Surrogate-model predictions

zinc oxide (ZnO), complex of a Cu-for-Zn substitution and a Ge-for-Zn substitution by ML-estimated HSE06 hybrid DFT → complex binding energy (> 0 is attractive) for Cu(Zn)^{×} + Ge(Zn)^{••} -> (Cu(Zn)-Ge(Zn))^{••} 0.2 eV